# A fitted model's guesses for known or invented materials

Calculations on La2Zr2O7 in Cmc21, orthorhombic with ML-HSE06 yield an estimated electronic band gap of 5.48 eV.
Calculations on Ti2N2Se in P63/mmc, hexagonal with ML-HSE06 yield an estimated electronic band gap of 0.08 eV.
Calculations on Na4Sc3Ti6Se6S7 in C2 with ML-HSE06 yield an estimated electronic band gap of 0.88 eV.
With ML-HSE06, we obtain for Mo14Cd3C13 in P-3m1, trigonal an estimated electronic band gap of 0.00 eV.
Calculations on K3Ba6SF16 in Pnn2 with ML-HSE06 yield an estimated electronic band gap of 2.88 eV.
Calculations on Ca6Ag3Fe5O10Os4 in C222, orthorhombic with ML-HSE06 yield an estimated electronic band gap of 0.04 eV.
Calculations on PSe9 in P21/c, monoclinic with ML-HSE06 yield an estimated electronic band gap of 1.88 eV.
With ML-HSE06, we obtain for Fe2Cu2Zn3Ge in Pmmn, orthorhombic an estimated electronic band gap of 0.00 eV.